Approximate values: calculated results with some random noise added.

The approximate HSE06 hybrid DFT result for the migration barrier (in all three dimensions) of Ga migration by the interstitial mechanism in SrTiO3 (I4/mcm, tetragonal, charge +3) is 0.17 eV.
Method: approximate HSE06 hybrid DFT; property: energy relative to the main interface site (in place of Ga, in the second atomic layer of In0.25Ga0.75As); structure: the Mg-on-Ga or Mg-on-In substitutional defect at the interface of In0.25Ga0.75As on (001) GaAs (1.56×10¹⁴/cm²); value: 0.0 eV.
According to approximate HSE06 hybrid DFT, the conduction band offset (Si0.5Ge0.5 less Ge) for the interface between the Si0.5Ge0.5 film and the Ge(001) substrate (remark: the alloy is an ordered stand-in) equals about -0.14 eV.
Estimated transition level above valence band (-1/-2) for a vacancy of Si next to interstitial O in beta-Si3N4 (P63/m) (remark: v_Si–O_i(-1) can rearrange into a lower defect; v_Si–O_i(-2) can rearrange into a lower defect; v_Si–O_i can rearrange into a lower defect) (approximate HSE06 hybrid DFT): 2.23 eV.
The approximate r2SCAN with HSE06 band edges number for the electron barrier of the MoSi2/β-Ga2O3(100) interface (remark: this method failed its lab check) is 0.7 eV.
The short answer is that the approximate r2SCAN+rVV10 with HSE06 band edges valence offset (film less substrate) for P4/nmm Bi2OS2(001) on Cm InGa3N4(010) [wurtzite (11-20)] is 0.16 eV.
Here the valence offset (film less substrate) for the InSe(0001) (R3m)/BN(0001) (P63/mmc) interface is given by approximate r2SCAN+rVV10 with HSE06 band edges as 1.02 eV.
The electron barrier from the lower sheet into the upper obtained with approximate r2SCAN+rVV10 with HSE06 band edges for a bilayer with HfNI on top of PtSTe is about -0.56 eV.
With exchange and correlation described by approximate r2SCAN meta-GGA, the metastable transition level above valence band (+4/+3) for N on O's site next to Ta on Zr's site in monoclinic ZrO2 (P21/c) is 0.0 eV.
For Ga on Si's site next to interstitial Ni in diamond cubic Si (Fd-3m), the binding energy (positive if they attract) (Ga_Si(-1) + Ni_i(0) → Ga_Si–Ni_i(-1)) at the approximate r2SCAN meta-GGA level of theory is -0.1 eV.
The approximate r2SCAN with hybrid band edges value of the electron barrier for GaN covered by Tm0.8Al0.2O1.09N0.27 (remark: a learned potential made the glass; this method failed a lab check: barrier for electrons; 4f levels left out) is 1.4 eV.
For the electron barrier for molybdite-type MoO3(100) with a Pt(001) overlayer, the approximate r2SCAN+rVV10 with HSE06 band edges value is 0.58 eV.
For the rhodium Σ5(210) boundary with an interstitial sulfur impurity at site #1, we find the approximate r2SCAN meta-GGA segregation energy per defect to be -1.47 eV.
For the hole barrier from the first layer into the second of β-Ga2O3/β-Al0.75Ga1.25O3 on β-AlGaO3(001) (remark: this method failed a lab check: barrier for holes), approximate dielectric-dependent hybrid + SOC yields -0.16 eV.
The approximate r2SCAN meta-GGA data give the energy relative to the main interface site (in place of Si, in the sixth atomic layer of Si) for C in place of Ge or Si at the interface of Ge on Si(001) (1.69×10¹⁴ per cm²) as 0.0 eV.
With exchange and correlation described by approximate r2SCAN meta-GGA, the unrelaxed work of separation for crystalline Hf3Pd/ZrO2 (remark: a learned potential made the glass) is 4.3 J/m².
